| Crystal | Symmetry | Theory | Remark | Highest zone-center phonon [cm⁻¹] |
|---|---|---|---|---|
| SrLaFeHfO6 | P1, #1 | ML-r2SCAN+U | without LO-TO splitting | 748 |
| CaSO4 | Cmce, #64 | ML-r2SCAN | without LO-TO splitting | 1204 |
| Ba2Al2Te5 | R-3m, #166 | ML-r2SCAN | without LO-TO splitting | 394 |
| Rb2Mg2Te3 | Pnma | ML-r2SCAN | without LO-TO splitting | 312 |
| Al3AsSe3 | Pmn21, #31 | ML-r2SCAN | without LO-TO splitting | 433 |
| Mg3Ca2O2N2 | R-3m, #166 | ML-HSE06 | without LO-TO splitting | 626 |
| NbVO5 | P4/n, #85 | ML-r2SCAN+U | without LO-TO splitting | 1006 |
| SrMg4Si3 | P4/mmm, #123 | ML-r2SCAN | without LO-TO splitting | 379 |
| Cs2La2ZrSe6 | P21/c, #14 | ML-r2SCAN+rVV10 | without LO-TO splitting | 214 |
| GaBO3 | Aea2, #41 | ML-r2SCAN | without LO-TO splitting | 1320 |
| Sn4O5F6 | C2/m, #12 | ML-r2SCAN+rVV10 | without LO-TO splitting | 788 |
| Cs3SbSe3 | P213, #198 | ML-r2SCAN+rVV10 | without LO-TO splitting | 220 |
| Na4Mn5O12 | C2, #5 | ML-r2SCAN | without LO-TO splitting | 676 |
| TiTaLiO6 | P42nm, #102 | ML-r2SCAN | without LO-TO splitting | 935 |
| TlScO3 | Cmm2, #35 | ML-HSE06 | without LO-TO splitting | 622 |
| Be4AlAsSe4 | I-4 | ML-r2SCAN | without LO-TO splitting | 566 |
| Ca3Hf2TiO9 | P-43m, #215 | ML-r2SCAN | without LO-TO splitting | 811 |
| SbI2Cl | P1 | ML-r2SCAN+rVV10 | without LO-TO splitting | 243 |
| SrSb2B4O12 | C2/c, #15 | ML-r2SCAN | without LO-TO splitting | 1414 |
| Al2TcH9 | P21, #4 | ML-r2SCAN+U | without LO-TO splitting | 2337 |
| Sb2SiS6 | P-4 | ML-r2SCAN+rVV10 | without LO-TO splitting | 552 |
| Ba2CaF6 | Immm, #71 | ML-r2SCAN | without LO-TO splitting | 343 |
| CaMgNiAt4 | P213, #198 | ML-r2SCAN | without LO-TO splitting | 249 |
| Mn7S2 | P21/c, #14 | ML-r2SCAN | without LO-TO splitting | 344 |
| Ba2Ca4CrN5 | C2/c | ML-r2SCAN | without LO-TO splitting | 726 |
| MgOSr | R-3m, #166 | ML-r2SCAN+rVV10 | without LO-TO splitting | 438 |
| La3InO6 | P21/c, #14 | ML-r2SCAN | without LO-TO splitting | 583 |
| CaRh2P2 | Fddd, #70 | ML-r2SCAN | without LO-TO splitting | 431 |
| Ca3SnSe4 | Pmmm, #47 | ML-r2SCAN+rVV10 | without LO-TO splitting | 214 |
| RhTi11O24 | Immm, #71 | ML-r2SCAN+U | without LO-TO splitting | 828 |
| HBe2CBa4 | Pmc21, #26 | ML-r2SCAN | without LO-TO splitting | 983 |
| Sr2GaTaO6 | C2/m, #12 | ML-r2SCAN | without LO-TO splitting | 857 |